Neural-network predictions for materials that may not exist (not calculations).

With ML-r2SCAN and HSE06, we obtain for TaAlEu₂O₆ in No. 14 a static k value of 21.3.
Calculations on LuNbO4 in C2/c with ML-HSE yield a static k value of 20.0.
With ML-r2SCAN+U and HSE06, we obtain for Ni₆OF₁₁ in No. 8 a static k value of 5.68.
With ML-r²SCAN, we obtain for FrSbF6 in R-3 a static k value of 4.92.
Calculations on Cs2Pa2SnAs6Pd in I-42d with ML-r2SCANh yield a static k value of 18.1.
Calculations on K₂ZrO₃ (potassium zirconate) in No. 63 with ML-PBE0 yield a static k value of 11.9.
With ML-r2SCAN and r2SCAN+rVV10, we obtain for Mo₂V₂O₁₁ in No. 12 a static k value of 47.2.
With ML-r2SCANh, we obtain for CdCs₂SiSeS₃ in No. 2 a static k value of 7.5.
Calculations on Sc₂SrRa₂O₆ in No. 139 with ML-r2SCANh yield a static k value of 18.3.
With ML-r2SCANh, we obtain for GaBePS in No. 166 a static k value of 8.5.
Calculations on CsKNa2Li12Si4O16 in I4/m with ML-r²SCAN yield a static k value of 8.8.
With ML-r²SCAN, we obtain for MoIn₆O₁₂ in No. 148 a static k value of 65.1.
With ML-HSE, we obtain for Al₂CaMgSrN₄ in No. 10 a static k value of 15.7.
With ML-r2SCAN and HSE06, we obtain for RuPdF₆ in No. 148 a static k value of 5.61.
With ML-r²SCAN, we obtain for NbAg7As15O47 in P-3 a static k value of 14.7.
With ML-r²SCAN, we obtain for MgCaGe₂As₄ in No. 9 a static k value of 16.8.